# ML estimates for known or invented materials (not first-principles results)

Crystal	Space group	Case	Functional	Remark	Result
monoclinic Ag2 Ge1 In2 S6	Cc	-	ML-DFT-r2SCAN	-	ion-clamped dielectric constant (r²SCAN) 6.03
MoN on diamond(110)	-	-	ML-r2SCAN with HSE06 band edges	this method failed a lab check	n-type SBH 4.14 eV
monoclinic C1 Ca6 Ga2 O17 Si3	Cm	-	ML-DFT-r2SCAN	-	ε$_∞$ 2.93
Cd4SbPI2	Pc	-	ML-DFT-HSE06	-	predicted E$_{gap}$ 1.67 eV
tetragonal AuI(001) grown on rhombohedral CuAlO$_2$(01$\bar{1}$2)	-	-	ML-r2SCAN+rVV10 with HSE06 band edges	-	valence band offset E$_v$(film) − E$_v$(substrate) 0.65 eV
cubic Mn1 P1 Ti1	Fm$\bar{3}$c	-	ML-DFT-r2SCAN	-	unscreened plasma frequency 2.72 eV
HfSe3	P21/m	F on Se's site, in the growth that favours it most	ML-r2SCAN+rVV10 with HSE06 band edges	further charges may be stable	defect formation enthalpy with the Fermi energy at midgap 1.38 eV
cubic Ca3 La1 P3	P2$_1$3	Ca$_{i}$ diffusion, ion charge: 2, path: the easiest	ML-HSE06 on a learned potential's paths	-	barrier height for migration 0.51 eV
LaGaO$_3$(100) (orthorhombic perovskite type)–Fe(110) interface	-	-	ML-r2SCAN+rVV10 with HSE06 band edges	-	n-type SBH 1.72 eV
Hf5Sn3N	P63/mcm	-	ML-DFT-r2SCAN	-	intrinsic resistivity at 300 K 77 micro-ohm cm
trigonal Ba7 Ge1 O50 Pd10 W7	P312	-	ML-DFT-HSE06	-	predicted E$_{gap}$ 3.01 eV
Ba3NbAs4Au	C2/m	-	ML-r2SCAN+rVV10	-	predicted E$_{gap}$ 0.71 eV
tetragonal Ag1 Al2 Cu1 Te4	I$\bar{4}$2m	-	ML-r2SCAN+rVV10	-	isotropic average of the lattice thermal conductivity tensor at 300 K without isotopic disorder (phonon Boltzmann equation, r2SCAN meta-GGA) 3.9 W m-1 K-1
trigonal Ag2 Co1 O4 Y1	P$\bar{3}$m1	-	ML-DFT-HSE06	-	ε$_∞$ 5.57
BaFeO2	P-421m	-	ML-r2SCAN+U and HSE06	-	ε$_∞$ 4.46
Ga8Co3RhAuN10	Immm	-	ML-DFT-r2SCAN	-	unscreened plasma frequency 1.70 eV
cubic Si(110) grown on monoclinic LaTaO$_4$(100)	-	-	ML-r2SCAN+rVV10 with HSE06 band edges	-	valence band offset E$_v$(film) − E$_v$(substrate) 4.05 eV
SiGe(001) contacted by HfSn	-	-	ML-r2SCAN with HSE06 band edges	this method failed a lab check	n-type SBH 0.53 eV
Mo impurity in Ni at T = 500 K	-	-	ML-DFT-r2SCAN	-	free energy of solute segregation to grain boundaries -0.28 eV
Sr2Bi2O2S3	C2/c	S vacancy, in the growth that favours it most	ML-r2SCAN with HSE06 band edges	further charges may be stable	defect formation enthalpy with the Fermi energy at midgap 0.96 eV
In$_{0.4375}$Al$_{0.1875}$Ga$_{0.375}$P/In$_{0.25}$Ga$_{0.75}$As$_{0.75}$Sb$_{0.25}$ interface grown on GaSb(110)	-	-	ML-HSE06 with spin–orbit coupling	this method failed a lab check	conduction band offset E$_c$(second layer) − E$_c$(first layer) -0.31 eV
triclinic Ca8 Se5 Sn2 Te5	P$\bar{1}$	-	ML-r2SCAN+rVV10	-	predicted E$_{gap}$ 1.35 eV
Ru$_3$Hf on an a-SiO$_2$ substrate	-	-	ML-DFT-r2SCAN	a learned potential made the glass	rigid work of separation 1.58 J/m2
a-Sc$_{50}$H$_{50}$ (at.%, mass density 2.102 g cm⁻³)	-	-	ML-DFT-r2SCAN	a learned potential made the glass	DC dielectric constant 14.3
CsBe4As3	P4/mmm	-	ML-DFT-r2SCAN	-	bulk modulus B 49.5 GPa
HoNi4Cd	F-43m	-	ML-DFT-r2SCAN	-	E$_f$ -0.34 eV atom⁻¹
ZrF2	Fd-3m	(311) surface	an ML model of the study of adsorption in HSE06 (starting from r2SCAN's structures)	-	CO adsorption energy (HSE06) -2.03 eV
orthorhombic Rh3 Sr3 W1	Cmcm	-	ML-DFT-r2SCAN	-	bulk modulus B 68 GPa
a-(HfO$_2$)$_{0.646}$(Nb$_2$O$_5$)$_{0.171}$(La$_2$O$_3$)$_{0.095}$(SiO$_2$)$_{0.089}$	-	-	ML-DFT-r2SCAN	a learned potential made the glass	DC dielectric constant 19.4
cubic Al1 Mo3 V4(110) slab	Im$\bar{3}$m	-	ML-BEEF-vdW, on RPBE's structures	-	E$_{ads}$(H) from BEEF-vdW -0.83 eV
a-Si$_{0.8}$Y$_{0.2}$O$_{1.655}$N$_{0.164}$	-	-	ML-DFT-HSE06	a learned potential made the glass	predicted band gap including tail states 5.10 eV
ZrZn2B4	Immm	(112) surface	ML-DFT-r2SCAN	-	r2SCAN-calculated adsorption energy E$_{ads}$ for CO -1.40 eV